Neural-network predictions (not first-principles results):

compound	symmetry	functional	bulk modulus [GPa]
Zn2PdSr2	C2/m	ML-r2SCAN	36.4
BiPd12Y3	P4/mmm	ML-r2SCAN	139
Mn2Dy3Si3	Cmcm	ML-r2SCAN	86
Sr2YBiSe5	Cm	ML-r2SCAN	42.1